* SbAgS3 in R-3, at 300 K: ML-r2SCAN+rVV10 median heat-carrier lifetime 15 ps